Within ML-HSE, Y2Zr2O5Se2 (I4/mmm) is found to have a predicted E_gap of 2.65 eV.